| crystal | functional | unrelaxed work of adhesion [J/m²] |
|---|---|---|
| monolayer BiOCl on Mg(0001) | ML-r²SCAN+rVV10 | 0.33 |